ML-r2SCAN predicts that Y4Se3 in C2/m has a permittivity at 633 nm (ε2) of 11.
ML-r2SCAN predicts that TaFeNiAl in F-43m, No. 216 has a permittivity at 633 nm (ε2) of 23.
ML-r2SCAN gives ordered YAs0.4P0.6 in Cm, No. 8 a permittivity at 633 nm (ε2) of 10.
ML-r2SCAN predicts that Y6Sc9Tc2Ir6 in R3m has a permittivity at 633 nm (ε2) of 20.
ML-r2SCAN predicts that Ca2AuZn4Fe3 in P-4m2, No. 115 has a permittivity at 633 nm (ε2) of 18.
ML-r2SCAN gives AgTi2S4 in Fd-3m, No. 227 a permittivity at 633 nm (ε2) of 7.
ML-r2SCAN predicts that Nb3Pt2Sn in Pmc21 has a permittivity at 633 nm (ε2) of 27.
ML-r2SCAN gives NbFe9Al2 in P4/mmm a permittivity at 633 nm (ε2) of 29.
ML-r2SCAN predicts that PdPtGe4 in P2_1/c, No. 14 has a permittivity at 633 nm (ε2) of 27.
ML-r2SCAN predicts that Y2ScRuGa3Ge2 in Amm2 has a permittivity at 633 nm (ε2) of 19.
ML-r2SCAN predicts that Ba8Zn3Ag4Pd16Au9 in P-4m2, No. 115 has a permittivity at 633 nm (ε2) of 16.
ML-r2SCAN predicts that MgNiP in Pnma, No. 62 has a permittivity at 633 nm (ε2) of 7.
ML-r2SCAN predicts that Al9Ga5NiPd15 in P3m1, No. 156 has a permittivity at 633 nm (ε2) of 10.
ML-r2SCAN predicts that La2Ru3 in Fdd2, No. 43 has a permittivity at 633 nm (ε2) of 31.
ML-r2SCAN gives AlFe3Co3Te3 in Pmm2, No. 25 a permittivity at 633 nm (ε2) of 19.
ML-r2SCAN gives Hf2VZn in P4/mmm, No. 123 a permittivity at 633 nm (ε2) of 21.
ML-r2SCAN predicts that LiNiPdSb in P4/nmm has a permittivity at 633 nm (ε2) of 7.
ML-r2SCAN gives Hf2Ti2N3 in C2/m, No. 12 a permittivity at 633 nm (ε2) of 19.
ML-r2SCAN predicts that Sb3NiAl4 in Pmmm, No. 47 has a permittivity at 633 nm (ε2) of 19.
ML-r2SCAN predicts that LaRh2Al2 in Cmc2_1, No. 36 has a permittivity at 633 nm (ε2) of 20.
ML-r2SCAN gives Hf10Si6C in P-31m, No. 162 a permittivity at 633 nm (ε2) of 17.
ML-r2SCAN+rVV10 predicts that Sc5ZrO6 in C2/m, No. 12 has a permittivity at 633 nm (ε2) of 4.
ML-r2SCAN gives Y2Ir2Ga in C2/c, No. 15 a permittivity at 633 nm (ε2) of 17.
ML-r2SCAN predicts that Ca2GaSbSi2 in Fmmm, No. 69 has a permittivity at 633 nm (ε2) of 11.